Output of a DFT surrogate (not simulated directly).

Within ML-r²SCAN, amorphous Ti58Ni37Hf5 oxide (remark: a learned potential made the glass) is found to have a static dielectric constant ε_0 of 24.3. Within ML-r²SCAN, amorphous Ge13Sb14P35Te38 (remark: a learned potential made the glass) is found to have a static dielectric constant ε_0 of 30.0. Within ML-r²SCAN, amorphous 66.7ZrO2·21.3Y2O3·12La2O3 (remark: a learned potential made the glass) is found to have a static dielectric constant ε_0 of 22.6. amorphous Ge3Te21Se76 was studied in ML-r²SCAN (remark: a learned potential made the glass), where its static dielectric constant ε_0 equals 14.0. amorphous Nb94Si6 oxide was studied in ML-r²SCAN (remark: a learned potential made the glass), where its static dielectric constant ε_0 equals 22.2. Within ML-r²SCAN, amorphous 56.2Bi2O3·28.1MgO·15.6SnO2 (remark: a learned potential made the glass) is found to have a static dielectric constant ε_0 of 22.2. amorphous As12Sb7Se81 was studied in ML-r²SCAN (remark: a learned potential made the glass), where its static dielectric constant ε_0 equals 11.5. amorphous 39.9Ta2O5·60.1SiO2 was studied in ML-r²SCAN (remark: a learned potential made the glass), where its static dielectric constant ε_0 equals 10.0. Within ML-r²SCAN, amorphous Ni66Nb29Si5 oxide (remark: a learned potential made the glass) is found to have a static dielectric constant ε_0 of 15.7. Within ML-r²SCAN, amorphous Ge9Si47Te19Se25 (remark: a learned potential made the glass) is found to have a static dielectric constant ε_0 of 11.3. amorphous (Al2O3)0.681(SiO2)0.319 was studied in ML-r²SCAN (remark: a learned potential made the glass), where its static dielectric constant ε_0 equals 7.6. Within ML-r²SCAN, amorphous Ge58Sb16S26 (remark: a learned potential made the glass) is found to have a static dielectric constant ε_0 of 24.9.